Na16Pt7ZrH16F64 (C2/m, No. 12) | ML-HSE | static relative permittivity: 5.2